Crystal, Space group, Case, Functional, Remark, Result
Hf2Cu on H-terminated diamond(111), -, -, ML-r2SCAN with HSE06 band edges, this method failed a lab check, electron Schottky barrier 4.63 eV
Pb2YAsO6, #12, -, ML-HSE06 hybrid DFT, -, optical permittivity ε_opt 5.14
a-AlMgZrOx (Al:Mg:Zr = 54:33:13), -, -, ML-r2SCAN+rVV10, a learned potential made the glass, E 137 GPa
BaMnCu4SeS3, #3, "point defect V_S, growth conditions giving the lowest defect formation energy", ML-r2SCAN+rVV10 with HSE06 band edges, further charges may be stable, midgap formation energy 2.21 eV
Na6MgS4, #137, -, ML-r2SCAN meta-GGA, -, effective mass of holes 3.5 m0
GaN(0001) contacted by Mo8P5, -, -, ML-r2SCAN with HSE06 band edges, this method failed a lab check, electron Schottky barrier 0.99 eV
SnGe2O6, #60, -, ML-r2SCAN meta-GGA, without LO-TO splitting, ω_max(Γ) 824 cm-1
La3AgPt, #146, -, ML-r2SCAN meta-GGA, -, B0 47.6 GPa